Estimates for ideal, clean interfaces

## RbI(110) with a cubic GeTe(110) overlayer
ML-r²SCAN+rVV10 results
work of separation (WoS): 0.25 J/m²